Estimated by a model fitted to DFT

{"compound": "Fm-3m PtIn2(110) on Pm-3m TbHg(111)", "method": "estimated r2SCAN+rVV10", "work of separation per unit area [J/m2]": 2.25}
{"compound": "Fd-3m Ti2C(100) on Im-3m Na(100)", "method": "estimated r2SCAN+rVV10", "work of separation per unit area [J/m2]": 0.89}